# Values estimated by a neural network

- amorphous SiO2–HfO2 dielectric stack incorporating a layer of Dy–Yb–O with cation fractions of 75% Dy and 25% Yb: ML-r²SCAN (remark: a learned potential made the glass; this method failed a lab check; the HfO2 is largely crystalline) shift in threshold voltage -0.368 V
- amorphous SiO2–HfO2 dielectric stack incorporating a layer of Sn–Ta–O with cation fractions of 75% Sn and 25% Ta: ML-r²SCAN (remark: a learned potential made the glass; this method failed a lab check; the HfO2 is largely crystalline) shift in threshold voltage -0.092 V
- amorphous SiO2/HfO2 with an oxide layer of 75% Th and 25% Be: ML-r²SCAN (remark: a learned potential made the glass; this method failed a lab check; the HfO2 is largely crystalline) shift in threshold voltage -0.318 V
- amorphous SiO2/HfO2 with an oxide layer of 75% Sr and 25% Sc: ML-r²SCAN (remark: a learned potential made the glass; this method failed a lab check; the HfO2 is largely crystalline) shift in threshold voltage -0.958 V
- amorphous SiO2–HfO2 dielectric stack incorporating a layer of Mo–Sm–O with cation fractions of 75% Mo and 25% Sm: ML-r²SCAN (remark: a learned potential made the glass; this method failed a lab check; the HfO2 is largely crystalline) shift in threshold voltage -0.301 V
- amorphous SiO2–HfO2 dielectric stack incorporating a layer of Mo–Pa–O with cation fractions of 75% Mo and 25% Pa: ML-r²SCAN (remark: a learned potential made the glass; this method failed a lab check; the HfO2 is largely crystalline) shift in threshold voltage -0.256 V
- amorphous SiO2/HfO2 with an oxide layer of 75% Zr and 25% V: ML-r²SCAN (remark: a learned potential made the glass; this method failed a lab check; the HfO2 is largely crystalline) shift in threshold voltage -0.144 V
- amorphous SiO2–HfO2 dielectric stack incorporating a layer of Mg–Hg–O with cation fractions of 75% Mg and 25% Hg: ML-r²SCAN (remark: a learned potential made the glass; this method failed a lab check; the HfO2 is largely crystalline) shift in threshold voltage -0.622 V